# Machine-learning estimates

1. Rb2BiPuTe4 (space group P2/m): ML-r2SCAN+rVV10 shifted to the HSE06 gap n_∞ 2.6